Predictions of a model fitted to DFT for possibly hypothetical materials (not simulated directly)

We ran an ML model of a dielectric-dependent hybrid with spin–orbit coupling on the junction between β-Al0.5In0.25Ga1.25O3 and β-Al0.75In0.25GaO3 grown on β-Ga2O3(010) (remark: this method failed a lab check) and found that its electron barrier from the first layer into the second is 0.29 eV.
We ran ML-r2SCAN on Ni2Ta6Sn (space group C2/m) and found that its plasma frequency is 2.93 eV.
We ran ML-HSE06 on triclinic Ba2V3WO4F17 (space group P1) and found that its predicted band gap is 5.22 eV.
We ran ML-r2SCAN+rVV10 with HSE06 band edges on Fm-3m PbSe(100) on R-3m Ba3V2O8(01-15) and found that its valence offset (film less substrate) is 3.45 eV.